ML estimates for real and hypothetical materials (not first-principles results)

ML-DFT-r2SCAN run on ScPd9Bi2 in #160 finished: ħω_p = 2.8 eV